At the ML-r2SCAN+rVV10 level, Zn (0001) on top of C-ended Ti3AlC (001) (remark: this method failed a lab check) shows a Young's contact angle of 1 degrees.
At the ML-r2SCAN+rVV10 level, Cd (0001) on top of YAlO3 (001) (remark: this method failed a lab check) shows a Young's contact angle of 63 degrees.
According to ML-r2SCAN+rVV10, CuPd (110) on top of CoSi (001) (remark: this method failed a lab check) has a Young's contact angle of 37 degrees.
At the ML-r2SCAN+rVV10 level, NiAl (110) on top of Ti2N (101) (remark: this method failed a lab check) shows a Young's contact angle of 65 degrees.